Properties predicted by machine learning for materials that may not exist

Calculations on Zn6In3Si3Sn5Ge3Sb15 in C2 with ML-r²SCAN yield a phonon zero-point energy EZP of 26.4 meV per atom.
With ML-r²SCAN, we obtain for Y3Mg2Cu6Bi6O in I-42d a phonon zero-point energy EZP of 25.1 meV per atom.
With ML-r²SCAN, we obtain for PtAl4O8 in C2/m a phonon zero-point energy EZP of 89 meV per atom.
Calculations on CuGePS in P3 with ML-r²SCAN yield a phonon zero-point energy EZP of 42.4 meV per atom.
Calculations on CdBaTe2 in R-3m with ML-r2SCAN+rVV10 yield a phonon zero-point energy EZP of 14.7 meV per atom.
Calculations on Ag4ScY3Se4S4 in P-1 with ML-r²SCAN yield a phonon zero-point energy EZP of 26.6 meV per atom.
With ML-r²SCAN, we obtain for ScTlSe2 in P63/mmc a phonon zero-point energy EZP of 22.9 meV per atom.
With ML-r²SCAN, we obtain for Yb2O2W in P-3m1 a phonon zero-point energy EZP of 41.5 meV per atom.
With ML-r²SCAN, we obtain for Ba2Li3Sn7As3O15 in P4/nmm a phonon zero-point energy EZP of 55.4 meV per atom.
With ML-r2SCAN+U, we obtain for Na2Cu5Ge4O14 in P-1 a phonon zero-point energy EZP of 66.9 meV per atom.
With ML-r²SCAN, we obtain for NpRb6Cl12 in R-3 a phonon zero-point energy EZP of 22.2 meV per atom.
With ML-r2SCAN+U+rVV10, we obtain for MoVSr2O6 in Cmmm a phonon zero-point energy EZP of 60.8 meV per atom.
Calculations on CoHf2C3 in P-3m1 with ML-r²SCAN yield a phonon zero-point energy EZP of 71.0 meV per atom.
With ML-r2SCAN+rVV10, we obtain for C6H8KB5As2 in P1 a phonon zero-point energy EZP of 185 meV per atom.
Calculations on Na2TiI6O18 in R-3 with ML-r²SCAN yield a phonon zero-point energy EZP of 62.7 meV per atom.
With ML-r2SCAN+U+rVV10, we obtain for CrI2 in Cmc21 a phonon zero-point energy EZP of 20.0 meV per atom.
With ML-r²SCAN, we obtain for Ir2GaSi2 in I4/mmm a phonon zero-point energy EZP of 39.7 meV per atom.
Calculations on Y7V8SbO32 in I-4 with ML-r²SCAN yield a phonon zero-point energy EZP of 70.8 meV per atom.
With ML-r2SCAN+rVV10, we obtain for In3KCs2Te2I4 in P21/c a phonon zero-point energy EZP of 14.7 meV per atom.
Calculations on Mg2CaSe2 in R3m with ML-r²SCAN yield a phonon zero-point energy EZP of 31.2 meV per atom.
Calculations on ZnSrGe2N4 in I-4 with ML-r²SCAN yield a phonon zero-point energy EZP of 70.2 meV per atom.
Calculations on V2MgO4 in I41/a with ML-r2SCAN+U yield a phonon zero-point energy EZP of 74.3 meV per atom.
With ML-r²SCAN, we obtain for Rh4Co in R-3m a phonon zero-point energy EZP of 32.2 meV per atom.
Calculations on potassium tetrachlorogallate in Pnna with ML-r2SCAN+rVV10 yield a phonon zero-point energy EZP of 30.0 meV per atom.